Crystal; Space group; Theory; Cohesive energy [eV/atom]
BaKNNbO5Ta; P4mm; ML-r²SCAN+rVV10; 6.49
Ta4MnNb2O12; P42/mcm; ML-DFT (r2SCAN); 7.09
AgIrMg3; Cmcm; ML-DFT (r2SCAN); 3.25
Ga3STe3; P3m1; ML-DFT (r2SCAN); 3.05
Mg5Ti5Zn8Ge12; P21212; ML-DFT (r2SCAN); 3.24
Ba2NaO15Ta5; P4bm; ML-DFT (r2SCAN); 6.99
Ir3Zn; P4/mmm; ML-DFT (r2SCAN); 5.76
NbPtRu; Cmcm; ML-DFT (r2SCAN); 6.60